We used a machine-learned model to estimate what the named method would give for every value below; these are not calculations or measurements. Some random noise has been added.

We report the estimated HSE06 binding energy for substitutional Sr on the Si site as a nearest neighbour of substitutional Ba on the Si site in silicon (remark: all defects neutral) as 2.6 eV.
We consider a vacancy with one B on neighbouring lattice sites in Ge with the vanadium interstitial attached, for which the estimated HSE06 interstitial trapping energy (energy before capture minus energy after, neutral charge states throughout) is about 4.2 eV.
The estimated HSE06 prediction for the pairwise binding energy of the first-neighbour pair formed by the Bi-on-Si substitution and substitutional Li on the Si site in SiGe, ordered as zinc blende (the real alloy is random) (remark: all defects neutral) is 1.3 eV.
In the case of the O_i defect bound to the Sb3V complex in Ge (Fd-3m) (remark: all defects neutral), the incremental interstitial binding energy from estimated HSE06 is about 1.1 eV.
The estimated HSE06 data give the pairwise binding energy for a defect pair in Si (Fd-3m) with the Ru interstitial next to a substitutional Mn atom (remark: all defects neutral) as about 2.24 eV.
Here the overall binding energy for a dopant-vacancy complex of composition GeIn3V in silicon (remark: all defects neutral) is given by estimated HSE06 as 5.9 eV.
For reference, the estimated HSE06 defect binding energy (pair and separate parts all uncharged, positive means bound) for substitutional In on the Ge site paired with Cu at an interstitial site at nearest-neighbour distance in germanium is 1.5 eV.
Here the pair binding strength (energy by which the neutral pair lies below its separate neutral constituents) for Nb occupying one Ge site paired with Ag substituting for Si at nearest-neighbour distance in SiGe is given by estimated HSE06 as 2.1 eV.
Going by estimated HSE06, the trapping energy (energy released when the neutral cluster binds one more neutral interstitial) for the Cu interstitial added to a vacancy decorated with one Mg on adjacent substitutional sites in Ge (Fd-3m) should be about 2.46 eV.
The binding energy (neutral pair relative to its separate neutral parts, positive if bound) obtained with estimated HSE06 for the first-neighbour pair formed by one Fe atom in an interstitial position and Sn on the Ge sublattice in germanium is about -0.2 eV.
Applied to a vacancy whose nearest neighbours include four Al in silicon, estimated HSE06 gives the total neutral-cluster binding energy as 4.9 eV.
The estimated HSE06 pair dissociation energy (energy needed to split the neutral pair into isolated neutral defects) for the Fe interstitial next to substitutional Sb on the Si site in SiGe is 0.36 eV.
Note that the estimated HSE06 pair binding energy (neutral charge states, negative if unbound) for the Li-on-Si substitution adjacent to the Co-on-Si substitution in SiGe (F-43m) is 0.71 eV.
Result for a complex of the Au_Si substitutional defect and a single Se atom replacing Si at nearest-neighbour separation in Si (Fd-3m), estimated HSE06 level, neutral-state binding energy: 1.83 eV.
Applied to an interstitial Pd atom added to the vacancy-dopant cluster Zn4V in germanium (remark: all defects neutral), estimated HSE06 gives the stepwise interstitial binding energy as 2.0 eV.
For the vacancy-dopant cluster In3V in silicon with a single O interstitial attached, we find the estimated HSE06 incremental binding energy (separate cluster and interstitial minus the combined complex, all neutral) to be 2.4 eV.
The defect-pair binding energy for one Cr atom in place of a host Ge atom in the first coordination shell of Ru at a site normally held by Ge in SiGe (F-43m) (remark: all defects neutral), according to estimated HSE06, is about 0.46 eV.
